Approximate values: calculated results with some random noise added.

Within the approximate DFT-HSE06 approximation, the binding energy E_b (neutral defects, positive = bound) for P on Ge's site next to Sb on Ge's site in diamond-cubic Ge (Fd-3m) takes the value about 0.13 eV.
For a system consisting of Ge on (001)-oriented Si0.25Ge0.75 with B occupying Ge or Si lattice sites at the interface (1.59×10¹⁴ cm⁻²) (remark: the alloy is an ordered stand-in), the approximate DFT-HSE06 impurity energy on the Ge sublattice in the first atomic plane of Si0.25Ge0.75, referenced to the principal interfacial site is about 0.01 eV.
Using approximate r2SCAN+rVV10 with HSE06 band edges, we find that the E_v(film) - E_v(substrate) for SrHfO3(001)/HgCdTe2(100) [zincblende (110)] is about -2.8 eV.
The interface segregation energy with respect to a bulk-like site in Si0.75Ge0.25 that approximate DFT-HSE06 assigns to Sb in place of Ge or Si at the interface of Si0.75Ge0.25 on Si(110) (1.19×10¹⁴ per cm²) (remark: the alloy is an ordered stand-in) is -0.02 eV.
Approximate DFT-HSE06 predicts the energy change on moving the impurity from the interior of InP to the interior of In0.5Ga0.5As for substitutional Te on the As or P site at the In0.5Ga0.5As/InP(001) heterointerface (1.43×10¹⁴ cm⁻²) to be about -0.16 eV.
Approximate DFT-r2SCAN predicts the ΔG_seg at grain boundaries for I in hcp Co at 700 K to be about -0.31 eV.
The short answer is that the approximate DFT-r2SCAN upper limit of the migration energy for three-dimensional diffusion for Ar_i migration in rhombohedral yttrium oxide fluoride (R-3m, net charge 0) is about 2.97 eV.
In approximate PBE0, the binding energy E_b (N_O[+3] + Si_Hf[0] -> (N_O-Si_Hf)[+3], positive = bound) associated with N on O's site next to Si on Hf's site in monoclinic HfO2 (P21/c) (remark: the host may rearrange around N_O(+3)) is about 2.59 eV.
What does approximate DFT-HSE06 give for the binding energy E_b (Ga_Si[-1] + Ga_Si[-1] + h⁺ -> (Ga_Si-Ga_Si)[-1], positive = bound) of Ga on Si's site next to Ga on Si's site in zinc-blende SiGe (F-43m, an ordered alloy)? about 0.32 eV.
What does approximate HSE06 with spin–orbit coupling give for the E_v(first layer) - E_v(second layer) of the interface of AlxGa1−xAs (x = 0.5) with GaP1−xSbx (x = 0.3125) grown on GaAs0.8125P0.1875(001)? about -0.39 eV.
Evaluating the E_c(second layer) - E_c(first layer) for the interface of In0.375Al0.625As0.6875Sb0.3125 with In0.5Al0.5As0.625Sb0.375 grown on GaSb(001) with approximate HSE06 with spin–orbit coupling gives -0.1 eV.
Evaluating the E_c(top layer) - E_c(bottom layer) for the 2D heterostructure GeSe/TiNBr (remark: unreliable, as it has next to no gap) with approximate r2SCAN+rVV10 with HSE06 band edges gives 1.7 eV.
